Surrogate-model predictions for materials that may not exist (not simulated directly)

Compound  Method  Remark  Result
spinel magnesium orthogermanate (111)/hexagonal cadmium selenide (10-10) interface  ML-r2SCAN+rVV10 with HSE06 band edges  -  valence band offset E<sub>v</sub>(Mg<sub>2</sub>GeO<sub>4</sub>) − E<sub>v</sub>(CdSe) -2.36 eV
trigonal CaCd<sub>2</sub>P<sub>2</sub> (10-11)/spinel magnesium orthogermanate (110) interface  ML-r2SCAN+rVV10 with HSE06 band edges  -  valence band offset E<sub>v</sub>(CaCd<sub>2</sub>P<sub>2</sub>) − E<sub>v</sub>(Mg<sub>2</sub>GeO<sub>4</sub>) 3.33 eV
Pm-3m KZnF3(110) on Pnma LaRhO3(001)  ML-r2SCAN+rVV10 with HSE06 band edges  -  valence band offset E<sub>v</sub>(KZnF<sub>3</sub>) − E<sub>v</sub>(LaRhO<sub>3</sub>) -3.21 eV
trigonal thulium oxysulfide (01-11)/hexagonal BaAgSb (11-20) interface  ML-r2SCAN+rVV10 with HSE06 band edges  4f levels left out  valence band offset E<sub>v</sub>(Tm<sub>2</sub>O<sub>2</sub>S) − E<sub>v</sub>(BaAgSb) -2.77 eV
Pnma MoO3(100) on Pmn21 Cu3PSe4(010)  ML-r2SCAN+rVV10 with HSE06 band edges  -  valence band offset E<sub>v</sub>(MoO<sub>3</sub>) − E<sub>v</sub>(Cu<sub>3</sub>PSe<sub>4</sub>) -2.50 eV
Fm-3m AgCl(100) on Pbam Ca2SnO4(010)  ML-r2SCAN+rVV10 with HSE06 band edges  -  valence band offset E<sub>v</sub>(AgCl) − E<sub>v</sub>(Ca<sub>2</sub>SnO<sub>4</sub>) 1.21 eV
cubic sodium fluoride (100)/rhombohedral GST124 (0001) interface  ML-r2SCAN+rVV10 with HSE06 band edges  -  valence band offset E<sub>v</sub>(NaF) − E<sub>v</sub>(GeSb<sub>2</sub>Te<sub>4</sub>) -3.89 eV
P4/nmm Bi2OS2(001) on R-3c MgCO3(10-14)  ML-r2SCAN+rVV10 with HSE06 band edges  -  valence band offset E<sub>v</sub>(Bi<sub>2</sub>OS<sub>2</sub>) − E<sub>v</sub>(MgCO<sub>3</sub>) 2.86 eV
cubic lead sulfide (110)/tetragonal Ba<sub>2</sub>ZrO<sub>4</sub> (001) interface, lattice match 2  ML-r2SCAN+rVV10 with HSE06 band edges  -  valence band offset E<sub>v</sub>(PbS) − E<sub>v</sub>(Ba<sub>2</sub>ZrO<sub>4</sub>) 1.93 eV
R-3c Ga2O3(0001) on R-3m B6As(01-12)  ML-r2SCAN+rVV10 with HSE06 band edges  -  valence band offset E<sub>v</sub>(Ga<sub>2</sub>O<sub>3</sub>) − E<sub>v</sub>(B<sub>6</sub>As) -2.71 eV
tetragonal manganese dioxide (101)/tetragonal NaMgAs (101) interface  ML-r2SCAN+rVV10 with HSE06 band edges  -  valence band offset E<sub>v</sub>(MnO<sub>2</sub>) − E<sub>v</sub>(NaMgAs) -1.27 eV
orthorhombic beryllium silicon nitride (010)/tetragonal tin dioxide (100) interface, lattice match 2  ML-r2SCAN+rVV10 with HSE06 band edges  -  valence band offset E<sub>v</sub>(BeSiN<sub>2</sub>) − E<sub>v</sub>(SnO<sub>2</sub>) 1.00 eV